These calculated values have been blurred a little, so none is exact.

We consider Zr migration by the vacancy mechanism in Ta (Im-3m, bcc, on Ta's site, paired with a vacancy of Ta), for which the approximate DFT-r2SCAN diffusion activation energy Q is 3.27 eV.
Applied to diffusion of molybdenum-site tin via molybdenum vacancies in Mo (Im3̄m, bcc), approximate DFT-r2SCAN gives the diffusion activation energy Q as about 4.49 eV.
Result for diffusion of platinum-site zinc via platinum vacancies in Pt (Fm3̄m, fcc), approximate DFT-r2SCAN level, diffusion activation energy Q: about 1.35 eV.
The diffusion activation energy Q obtained with approximate DFT-r2SCAN for diffusion of aluminum-site gold via aluminum vacancies in Al (Fm3̄m, fcc) is about 0.75 eV.
Estimated diffusion activation energy Q for diffusion of silver-site silicon via silver vacancies in Ag (Fm3̄m, fcc) (approximate DFT-r2SCAN): 0.7 eV.
The table lists the approximate DFT-r2SCAN diffusion activation energy Q for diffusion of cobalt-site indium via cobalt vacancies in Co (P6₃/mmc, hcp) as 2.02 eV.
We consider diffusion of nickel-site zirconium via nickel vacancies in Ni (Fm3̄m, fcc), for which the approximate DFT-r2SCAN diffusion activation energy Q is about 2.76 eV.
Applied to diffusion of copper-site gallium via copper vacancies in Cu (Fm3̄m, fcc), approximate DFT-r2SCAN gives the diffusion activation energy Q as 1.9 eV.
Here the diffusion activation energy Q for Cr migration by the vacancy mechanism in Nb (Im-3m, bcc, on Nb's site, paired with a vacancy of Nb) is given by approximate DFT-r2SCAN as about 4.08 eV.
For the diffusion activation energy Q of diffusion of niobium-site tin via niobium vacancies in Nb (Im3̄m, bcc), approximate DFT-r2SCAN yields 2.81 eV.
